Surrogate-model predictions for real and hypothetical materials (not first-principles results).

When amorphous Si66Zr34 oxynitride with 32% N is calculated with ML-r2SCAN+rVV10 (remark: a learned potential made the glass), the density (d) is 3.62 g/cm³. When a neutral vacancy on the Ag sublattice in AgIn3N2Se2 (space group P-4m2, no. 115) (at the Ag-rich extreme) is calculated with ML-r2SCAN+rVV10, the E_f is 0.49 eV. When Pnma CaTiO3(100) on P41212 SiO2(100) is calculated with ML-r2SCAN+rVV10 (remark: this method failed a lab check), the interface separation energy is 2.64 J m-2. When LaPb3(110) on BaMgF4(010) is calculated with ML-r2SCAN+rVV10 (remark: this method failed a lab check), the interface separation energy is 0.54 J m-2. When the Ba0.5Sr0.5Zr0.25Ti0.75O3/NaSbO3 interface, coherently strained to (001)-oriented LaAl0.5In0.5O3 is calculated with an ML model of a dielectric-dependent hybrid+SOC (remark: this method failed a lab check), the ΔEc (NaSbO3 relative to Ba0.5Sr0.5Zr0.25Ti0.75O3) is -1.32 eV. When the (201) Th2Au2In surface (space group P4/mbm, no. 127) is calculated with ML-RPBE, the hydrogen adsorption energy calculated with the RPBE functional is -0.52 eV. When a Sn substitutional on Te in GaPTe (space group P2_1/c, no. 14) (growth conditions giving the lowest defect formation energy) is calculated with ML-r2SCAN with HSE06 band edges (remark: further charges may be stable), the formation energy with the Fermi level at midgap is 1.37 eV. When RbHfIBr3Cl3 (space group P1, no. 1) is calculated with ML-r2SCAN+rVV10, the electron effective mass is 3.1 mₑ.